The following values are all machine-learning estimates of the named functional's results, rather than calculations or measurements. Some random noise has been added.

Turning to a defect pair of Pd at the Si position and Zr at the Si position in zincblende Si0.5Ge0.5 (compositionally ordered alloy), the surrogate HSE06 hybrid DFT pairing energy (positive = bound) for neutral defects amounts to about 1.15 eV.
Method: surrogate HSE06 hybrid DFT; property: binding energy (positive if they attract) (between neutral defects); structure: a complex of an antimony-for-germanium substitution and an yttrium-for-germanium substitution in zinc-blende Si0.5Ge0.5 (No. 216, an ordered alloy); value: about 1.26 eV.
Result for Cr3Si on SiGe(001) with one Fe atom in an interstitial position at the interface (remark: an idealized interface), surrogate r2SCAN meta-GGA level, energy of segregation (dopant at the optimal interface site minus dopant in the semiconductor): about -2.55 eV.
The predicted interface segregation energy (lowest-energy interface site minus semiconductor bulk site) for one S atom in place of a host Si atom at the plane of contact between amorphous SnO2 and Si(001) (remark: an idealized interface; a learned potential made the glass), using surrogate r2SCAN meta-GGA, is -1.66 eV.
When the calcium-aluminum pair (Ca_Ge–Al_Si) in zinc-blende Si0.5Ge0.5 (ordered alloy structure) is treated with surrogate HSE06 hybrid DFT, the pair binding energy for neutral defects (positive = bound) is 0.86 eV.
With surrogate r2SCAN meta-GGA, the interface segregation energy (lowest-energy interface site minus semiconductor bulk site) for the Mo interstitial placed at the Fe-on-Ge(110) interface (remark: an idealized interface) is about -2.6 eV.
This section concerns Ti at an interstitial site at the boundary between Si(001) and a film of amorphous HfO2 (remark: an idealized interface; a learned potential made the glass), whose segregation energy (energy change on moving the dopant from inside the semiconductor to its most stable interface site) in surrogate r2SCAN meta-GGA is -1.0 eV.
For the relaxed separation work (lower of the values for leaving the impurity on the film or on the substrate) of a film of Ni(001) on RuO2(110) with 11.5 atoms/nm² of S at the interface (remark: not checked against measurements), surrogate r2SCAN meta-GGA yields about 0.27 J/m².
[surrogate HSE06 hybrid DFT] The E_bind for neutral defects (energy released on pairing) for the (Ti_{Ge}–Au_{i}) defect complex in diamond-cubic germanium (#227) is 2.49 eV.
Surrogate HSE06 hybrid DFT | the Cu_i defect bound to a vacant site bordered by one B in substitutional positions in diamond-cubic Ge (Fd-3m) | sequential binding energy (energy with which the preformed neutral cluster holds one further neutral interstitial) | 3.3 eV
Surrogate HSE06 hybrid DFT predicts the vacancy-dopant cluster binding energy (amount by which the neutral cluster lies below all its isolated neutral parts) for a dopant-vacancy complex of composition Se3AsV in diamond-cubic Ge (Fd-3m) to be 8.2 eV.
At the surrogate r2SCAN meta-GGA level, the interfacial dopant segregation energy for the ScRu (relaxed from COD 1523180)/Si(001) interface with the Mo interstitial (remark: an idealized interface) is about -1.7 eV.
The surrogate HSE06 hybrid DFT E_bind (positive means attraction) for neutral defects for an interstitial sodium atom paired with a tantalum substitutional on silicon in zinc-blende SiGe (ordered alloy) is 0.6 eV.
Q: What is the surrogate r2SCAN meta-GGA work of separation (relaxed, with the impurity staying on whichever surface gives the lower energy) for W(110) bonded to C-terminated W2C(110) with S impurities at 5.6e14 cm⁻² in between (remark: not checked against measurements)? A: 0.7 J/m².
